Estimated by a model fitted to DFT

C in Fd-3m, Lu migration by the vacancy mechanism, diamond-cubic, on C's site, paired with a vacancy of C, charge +3 by ML-predicted HSE => migration barrier 8.39 eV
GaN in P63mc, O migration by the vacancy mechanism, wurtzite, on N's site, paired with a vacancy of N, charge 0 by ML-HSE => migration barrier 4.29 eV